Al3LiNaAsS4 (space group R3), (11-23)-oriented surface by ML-DFT-r2SCAN => ionization potential (IP) 5.32 eV
Cu2Pb13Te14 (space group P2221), (120) surface by ML-r2SCAN+rVV10 => ionization potential (IP) 4.54 eV
TlAsS2 (space group Cc), (010)-oriented surface by ML-DFT-r2SCAN => ionization potential (IP) 5.26 eV
SnMnTi5P2O18 (space group P1), (210)-oriented surface by ML-DFT-r2SCAN => ionization potential (IP) 6.19 eV